A fitted model's guesses for possibly hypothetical materials (not simulated directly):

a film of TiO$_2$ (112) (I4$_1$/amd) on cubic Cu$_2$O (110) was studied in ML-r2SCAN+rVV10 with HSE06 band edges, where its barrier height for holes going from TiO$_2$ to Cu$_2$O equals -2.7 eV.
Within ML-r2SCAN+rVV10 with HSE06 band edges, a film of cubic ThO$_2$ (111) on hexagonal WS$_2$ (0001) is found to have a barrier height for holes going from ThO$_2$ to WS$_2$ of -1.5 eV.
Within ML-r2SCAN+rVV10 with HSE06 band edges, a film of R-3 BaSnF6(11-20) on F-43m InSb(111)A is found to have a barrier height for holes going from BaSnF$_6$ to InSb of -6.9 eV.
Within ML-r2SCAN+rVV10 with HSE06 band edges, a film of tetragonal BaAu$_2$O$_4$ (112) on cubic Si (100), coincidence cell 3 is found to have a barrier height for holes going from BaAu$_2$O$_4$ to Si of -1.5 eV.
F-43m CdS(110) on Pa-3 MgTe2(110) was studied in ML-r2SCAN+rVV10 with HSE06 band edges, where its barrier height for holes going from CdS to MgTe$_2$ equals -1.0 eV.
P-1 CaGe2O5(100) on R3m InGaZnO4(11-20) was studied in ML-r2SCAN+rVV10 with HSE06 band edges, where its barrier height for holes going from CaGe$_2$O$_5$ to InGaZnO$_4$ equals -0.9 eV.
a film of tetragonal Cs$_2$HgO$_2$ (001) on hexagonal MgTe (10$\bar{1}$0) was studied in ML-r2SCAN+rVV10 with HSE06 band edges, where its barrier height for holes going from Cs$_2$HgO$_2$ to MgTe equals 2.0 eV.
Within ML-r2SCAN+rVV10 with HSE06 band edges, a film of monoclinic SrBiO$_3$ (010) on cubic GaAs (110) is found to have a barrier height for holes going from SrBiO$_3$ to GaAs of -0.7 eV.
a film of rhombohedral ZnPtF$_6$ (01$\bar{1}$2) on tetragonal SrTiN$_2$ (001) was studied in ML-r2SCAN+rVV10 with HSE06 band edges, where its barrier height for holes going from ZnPtF$_6$ to SrTiN$_2$ equals -2.9 eV.
Within ML-r2SCAN+rVV10 with HSE06 band edges, a film of cubic MgAl$_2$O$_4$ (100) on cubic ScPdSb (110) is found to have a barrier height for holes going from MgAl$_2$O$_4$ to ScPdSb of -4.9 eV.
a film of rhombohedral MoS$_2$ (0001) on tetragonal Sr$_3$Ti$_2$O$_7$ (001) was studied in ML-r2SCAN+rVV10 with HSE06 band edges, where its barrier height for holes going from MoS$_2$ to Sr$_3$Ti$_2$O$_7$ equals -0.2 eV.
Within ML-r2SCAN+rVV10 with HSE06 band edges, a film of tetragonal Bi$_2$OS$_2$ (001) on rhombohedral Ba$_2$BiSbO$_6$ (11$\bar{2}$0) is found to have a barrier height for holes going from Bi$_2$OS$_2$ to Ba$_2$BiSbO$_6$ of 0.6 eV.
Within ML-r2SCAN+rVV10 with HSE06 band edges, a film of hexagonal Si$_3$N$_4$ (10$\bar{1}$0) on tetragonal Ca$_4$Sb$_2$O (001) is found to have a barrier height for holes going from Si$_3$N$_4$ to Ca$_4$Sb$_2$O of -2.5 eV.
Within ML-r2SCAN+rVV10 with HSE06 band edges, Fm-3m Na2O(110) on F-43m SiC(110) is found to have a barrier height for holes going from Na$_2$O to SiC of -2.2 eV.
Within ML-r2SCAN+rVV10 with HSE06 band edges, a film of cubic ZnSe (110) on tetragonal ZnSnSb$_2$ (110) is found to have a barrier height for holes going from ZnSe to ZnSnSb$_2$ of -1.4 eV.
Within ML-r2SCAN+rVV10 with HSE06 band edges, Fd-3m ZnGa2O4(111) on P42/mbc PdSe(100) is found to have a barrier height for holes going from ZnGa$_2$O$_4$ to PdSe of -1.2 eV.